Surrogate-model predictions

Compound & Theory & Remark & Work of separation [J/m²] \\
\hline
RuAl(111) (Pm-3m) on Au(110) (Fm-3m) & ML-estimated r²SCAN+rVV10 & - & 3.46 \\
Ti2O(01-11) (P-3m1) on Mo3B2(110) (P4/mbm) & ML-estimated r²SCAN+rVV10 & - & 4.48 \\
I4/mcm Ta2Si(112) on R-3m B6P(0001) & ML-estimated r²SCAN+rVV10 & this method failed a lab check: work of separation & 4.37 \\
interface between Rh(111) and Re-terminated ReB2(0001) & ML-estimated r²SCAN+rVV10 & this method has passed no lab check, and failed one on pairs that react & 5.39 \\
BaSiF6(10-10) (R-3m) on Sr3SiO(010) (Pnma) & ML-estimated r²SCAN+rVV10 & - & 1.13 \\
Mo2B(001) (I4/mcm) on BaTiO3(11-20) (R3m) & ML-estimated r²SCAN+rVV10 & this method failed a lab check: work of separation & 1.87 \\
TiSi2(001) (Fddd) on RuAl2(101) (Fddd) & ML-estimated r²SCAN+rVV10 & this method failed a lab check: work of separation & 3.6 \\
BaTe3(001) (P-421m) on SiO2(001) (P41212) & ML-estimated r²SCAN+rVV10 & - & 1.42 \\
YGe(010) (Cmcm) on GaP(110) (F-43m) & ML-estimated r²SCAN+rVV10 & this method failed a lab check: work of separation & 1.49 \\
Pm-3m YbPd(110) on P4/mmm MnPt(101) & ML-estimated r²SCAN+rVV10 & - & 2.59 \\
Co(10-11) (P63/mmc) on DyH2(110) (Fm-3m) & ML-estimated r²SCAN+rVV10 & - & 2.24 \\
NbN(100) (Fm-3m) on Tl2PtCl6(100) (Fm-3m) & ML-estimated r²SCAN+rVV10 & this method failed a lab check: work of separation & 0.63 \\
TmOI(001) (P4/nmm) on LaTaO4(100) (P21/c) & ML-estimated r²SCAN+rVV10 & - & 0.38 \\
interface between La(001) and HfGeO4(001) & ML-estimated r²SCAN+rVV10 & this method failed a lab check: a work of adhesion's change between two substrates & 2.9 \\
PtGe(001) (Pnma) on NdRhO3(001) (Pnma) & ML-estimated r²SCAN+rVV10 & this method failed a lab check: work of separation & 2.12 \\
Nb(100) (Im-3m) on Mg3NF3(100) (Pm-3m) & ML-estimated r²SCAN+rVV10 & this method failed a lab check: work of separation & 1.31 \\
As(0001) (R-3m) on ZrSi(010) (Cmcm) & ML-estimated r²SCAN+rVV10 & - & 0.75 \\
NdCd(111) (Pm-3m) on YbIn(110) (Pm-3m) & ML-estimated r²SCAN+rVV10 & - & 1.82 \\
Sr2Si(001) (Pnma) on PtS2(0001) (P-3m1) & ML-estimated r²SCAN+rVV10 & - & 1.07 \\
LiZn(110) (Fd-3m) on BN(0001) (P63/mmc) & ML-estimated r²SCAN+rVV10 & this method failed a lab check: work of separation & 0.32 \\
TiSi2(010) (Cmcm) on Nb5Te4(110) (I4/m) & ML-estimated r²SCAN+rVV10 & - & 1.81 \\
Mg(10-10) (P63/mmc) on Sr2ZnN2(001) (I4/mmm) & ML-estimated r²SCAN+rVV10 & this method failed a lab check: work of separation & 0.91 \\
NaTmS2(0001) (R-3m) on LaOF(101) (P4/nmm) & ML-estimated r²SCAN+rVV10 & - & 0.67 \\
Cmc21 WP2(021) on Pmc21 AlGaN2(010) [wurtzite (10-10)] & ML-estimated r²SCAN+rVV10 & this method failed a lab check: work of separation & 1.83 \\